1. R-3m NaInSe2(11-20)/Pm-3m CsCl(110) junction: ML-r2SCAN+rVV10 (remark: this method failed a lab check) work of separation per unit area 0.40 J/m²